Estimated by a model fitted to DFT

Compound	Symmetry	System	Functional	Migration barrier [eV]
α-quartz GeO2	-	interstitial Co diffusion, charge state 0	surrogate r2SCAN meta-GGA	0.35
β-Si3N4	-	interstitial Ga diffusion, charge state 0	surrogate r2SCAN meta-GGA	0.25
4H-SiC	-	C-vacancy-assisted migration of C-site Mo, charge state -2	estimated r2SCAN meta-GGA	4.2
ordered crystalline InGaZnO4	-	interstitial P diffusion, charge state +3	ML-predicted r2SCAN meta-GGA	1.58
Ta	Im-3m	Be migration by the vacancy mechanism, bcc, on Ta's site, paired with a vacancy of Ta	estimated r2SCAN meta-GGA	0.93
tetragonal ZrO2	-	interstitial As diffusion, charge state -1	surrogate HSE06 hybrid DFT	0.9
anatase TiO2	-	interstitial Mo diffusion, charge state +3	estimated HSE06 hybrid DFT	1.57
rhombohedral LiTaO3	-	interstitial Bi diffusion, charge state +5	ML-predicted r2SCAN meta-GGA	3.83
fluorite-type CoSi2	-	Co-vacancy-assisted migration of Co-site P	estimated r2SCAN meta-GGA	3
garnet Y3Al5O12	-	interstitial As diffusion, charge state -1	surrogate r2SCAN meta-GGA	0.72
InP	F-43m	N migration by the interstitial mechanism, zinc-blende, charge -1	ML-estimated r2SCAN meta-GGA	1.59
diamond-cubic C	-	interstitial As diffusion, charge state +1	ML-predicted HSE06 hybrid DFT	4.58
ZnSe	-	interstitial Ti diffusion, charge state +1	ML-r2SCAN meta-GGA	1.27
AlN	-	N-vacancy-assisted migration of N-site I, charge state -1	ML-predicted r2SCAN meta-GGA	4.98
GaP	-	Ga-vacancy-assisted migration of Ga-site Mn, charge state -2	surrogate HSE06 hybrid DFT	2.25
GaAs	-	interstitial Ni diffusion, charge state +2	surrogate HSE06 hybrid DFT	0.72